# Approximate values from a learned model for materials that may not exist (not first-principles results)

1. Ca2MnSbO6 [I4/m]: ML-hybrid DFT (HSE06) ion-clamped dielectric constant 4.2
2. ErF8OSrV [C2/c]: ML-r2SCAN and r2SCAN+rVV10 ion-clamped dielectric constant 2.6
3. C6CuF5 [Cmcm]: ML-r2SCAN and r2SCAN+rVV10 ion-clamped dielectric constant 3.0
4. Ag2BInS4 [P2/c]: ML-DFT (r2SCAN) ion-clamped dielectric constant 7.0